ML-r2SCAN predicts that Sr₆Gd₂O₁₁ (P1) has a predicted VBM–CBM gap of 3.3 eV.